We used a machine-learned model to estimate what the named method would give for every value below; these are not calculations or measurements. Some random noise has been added.

The entry for the Au_i defect bound to the Te4V complex in silicon (Si) (remark: all defects neutral) records the estimated HSE06 binding energy of the added interstitial as 1.4 eV.
The estimated HSE06 value of the association energy (energy released on pairing) for neutral pair from neutral constituents for Al on Zn's site next to Ga on Zn's site in zinc-blende ZnS (F-43m) is 0.6 eV.
For diamond cubic Si (Fd-3m) containing an interstitial C atom attached to the Te3V complex, the interstitial binding energy (relative to the existing neutral cluster and a distant neutral interstitial, positive if bound) at the estimated HSE06 level of theory is about 1.4 eV.
We report the estimated HSE06 binding energy (positive if they attract) (between neutral defects) for Clᵢ–N_P in zinc-blende indium phosphide as 0.6 eV.
For the H-F pair (H<sub>O</sub>–F<sub>i</sub>) in alpha-Al<sub>2</sub>O<sub>3</sub> (R-3c, no. 167), we find the estimated HSE06 binding energy (positive if they attract) (between neutral defects) to be 3.2 eV.
The estimated r2SCAN+rVV10 functional places the relaxed work of separation for In(101) in contact with HfN(001) (rock salt structure) across an interface containing S at 0.83 monolayer coverage (remark: this method has passed no lab check, and failed one on pairs that react) at about 2.0 J m-2.
Within estimated r²SCAN, the work of separation (relaxed, with the impurity staying on whichever surface gives the lower energy) for a layer of Ru(0001) on a substrate of MgO(110) (rock salt structure) with 7.2 atoms/nm² of F sandwiched between them (remark: not checked against measurements) comes to about 1.9 J m-2.
Note that the estimated r²SCAN relaxed work of separation (cost per unit area of detaching the film, with the impurity on the more favourable face) for CuPd(110) on WO₃(010) (monoclinic tungsten trioxide structure) with 1.3e15 Al atoms per square centimetre trapped beneath the film (remark: not checked against measurements) is 1.68 J m-2.
Next is an interface between Mo₃Si and Si(111) containing interstitial N (remark: an idealized interface), where estimated r²SCAN puts the bulk-to-interface transfer energy (dopant energy at the best interface site minus that in the semiconductor) at about 0.23 eV.
When substitutional C on the Si site at the interface of Si(111) with an overlayer of NbGe₂ (remark: an idealized interface) is treated with estimated r²SCAN, the segregation energy is about -0.59 eV.
Question: For a nearest-neighbor Y<sub>B</sub>–F<sub>i</sub> pair in hexagonal BN, what is the binding energy (positive if they attract) (between neutral defects) in estimated HSE06? Answer: 1.69 eV.
